Values estimated by a neural network for possibly hypothetical materials (not first-principles results)

* IrP2O5 (Cmcm, No. 63), (010)-oriented surface: ML-r2SCAN meta-GGA work function φ 5.44 eV
* CaPd intermetallic (Pnma, No. 62), (100)-oriented surface: ML-r2SCAN meta-GGA work function φ 2.46 eV